Surrogate-model predictions

β-Si3N4 [P63/m], Be on Si's site next to interstitial Mn
functional: ML-estimated HSE06 hybrid DFT
remark: shallow levels aren't counted
transition level below conduction band (0/-1): 2.65 eV

GaN, Co_i-Li_i
functional: ML-estimated HSE06 hybrid DFT
remark: shallow levels aren't counted
transition level below conduction band (+2/0): 0.05 eV

4H-SiC, Cd_Si-Cl_Si
functional: surrogate HSE06 hybrid DFT
remark: shallow levels aren't counted
transition level below conduction band (+1/0): 1.66 eV

monoclinic HfO2, Y_Hf-Cr_i
functional: estimated HSE06 hybrid DFT
remark: shallow levels aren't counted
transition level below conduction band (+1/0): 2.65 eV

alpha-quartz SiO2, I_O-Fe_i
functional: ML-predicted HSE06 hybrid DFT
remark: shallow levels aren't counted
transition level below conduction band (+1/0): 1.85 eV

tetragonal rutile SnO2, Ca_Sn-Na_Sn
functional: surrogate HSE06 hybrid DFT
remark: shallow levels aren't counted
transition level below conduction band (0/-1): 1.93 eV

anatase TiO2 [I41/amd], Mg on Ti's site next to Zn on Ti's site
functional: ML-HSE06 hybrid DFT
remark: shallow levels aren't counted
transition level below conduction band (-2/-4): 2.11 eV

MgO, Ti_Mg-Zn_Mg
functional: surrogate HSE06 hybrid DFT
remark: shallow levels aren't counted
transition level below conduction band (+2/+1): 3.41 eV

ZnGaInO4 [No. 10], V_Ga-O_i, ordered alloy
functional: ML-predicted HSE06 hybrid DFT
remark: shallow levels aren't counted
transition level below conduction band (-2/-3): 0.53 eV

HfSiO4 [I41/amd], Si on Hf's site next to interstitial Cl
functional: estimated HSE06 hybrid DFT
remark: shallow levels aren't counted
transition level below conduction band (+3/+2): 6.94 eV

monoclinic ZrO2 [No. 14], C_Zr-Y_Zr
functional: ML-estimated HSE06 hybrid DFT
remark: shallow levels aren't counted
transition level below conduction band (+3/+2): 4.99 eV

GaAs, Ca_Ga-N_i
functional: ML-estimated HSE06 hybrid DFT
remark: shallow levels aren't counted
transition level below conduction band (0/-1): 0.64 eV